Machine-learning estimates, not calculations

ML-HSE06 predicts that Al replacing a Si atom next to a Pd_C substitution in 3C-SiC (F-43m) has a binding energy (Fermi level at mid-gap) of 1.1 eV.
estimated HSE06 gives the Si_Hf-F_i complex in ferroelectric orthorhombic HfO2 a binding energy (positive if they attract) (Si_Hf(0) + F_i(0) → Si_Hf–F_i(0)) of 0.88 eV.